Estimates only: a machine-learned model predicted what each named method would give, and no value below is a calculation or measurement. Some random noise has been added.

Q: What is the ML-estimated DFT (r2SCAN) interface segregation energy (lowest-energy interface site minus semiconductor bulk site) for magnesium substituting for Si at the interface of Si(110) with an overlayer of Ru (remark: an idealized interface)? A: -3.5 eV.
According to ML-estimated DFT (r2SCAN), the segregation energy (dopant energy at the best interface site minus that inside the semiconductor) for an interface between Al and SiGe(001) containing substitutional arsenic (remark: an idealized interface) equals -0.7 eV.
Estimated relaxed work of separation (impurity left on the energetically preferred surface) for the Cu(111)/TaN-ended ε-TaN-type TaN(11-21) interface with fluorine at an areal density of 2.9 nm^-2 (remark: not checked against measurements) (ML-estimated DFT (r2SCAN)): about 1.2 J/m².
For the Os(0001)/ReB2(11-20) boundary decorated with sulfur at 0.91 monolayer coverage (remark: not checked against measurements), the ML-estimated DFT (r2SCAN) work of separation (relaxed separated slabs minus the joined interface, per unit area, with the impurity on its preferred side) is 2.51 J/m².
Question: For the Nb_i defect held at a cluster of one Te substituted next to a vacancy in diamond cubic Si (Fd-3m) (remark: all defects neutral), what is the stepwise interstitial binding energy in ML-estimated hybrid DFT (HSE06)? Answer: 3.1 eV.
The ML-estimated hybrid DFT (HSE06) pair binding energy (neutral pair from neutral constituents, positive means attraction) for Ta in an interstitial position neighboring a Ge substitutional in silicon-I is 0.4 eV.
Within the ML-estimated r2SCAN+rVV10 approximation, the relaxed film-substrate work of separation for the Cd(0001)/baddeleyite-type ZrO2(111) stack with 4.7e14 atoms/cm² of boron between the layers (remark: this method failed a lab check: a work of adhesion's change between two substrates) takes the value 0.40 J/m².
When the interface between Al3Sc(111) and ZrC(001) containing 8.3 atoms/nm² of zirconium (remark: this method has passed no lab check, and failed one on pairs that react) is treated with ML-estimated r2SCAN+rVV10, the interfacial work of separation is 2.94 J/m².
In the ML-estimated hybrid DFT (HSE06) description of the complex formed by substitutional Cu and a lattice vacancy (Cu_Ge–V_Ge) in Ge, the binding energy (positive if they attract) (between neutral defects) is 0.8 eV.
Note that the ML-estimated hybrid DFT (HSE06) binding energy E$_{b}$ (isolated defects minus complex) for neutral pair from neutral constituents for the H$_{\mathrm{i}}$–Ta$_{\mathrm{Ge}}$ complex in α-quartz GeO$_{2}$ (P3$_{1}$21) is 1.2 eV.
The table lists the ML-estimated r2SCAN+rVV10 work of separation for the Au(111)/Ti-ended TiB2(0001) junction incorporating 9.0 atoms of manganese per square nanometre (remark: this method has passed no lab check, and failed one on pairs that react) as 3.9 J/m².
Entry for the Pb(001)/TaSi2(10-11) interface after the addition of nitrogen at a dose of 1.3e15 cm^-2 (remark: this method has passed no lab check, and failed one on pairs that react): ML-estimated r2SCAN+rVV10 work of separation after relaxation = 0.5 J/m².
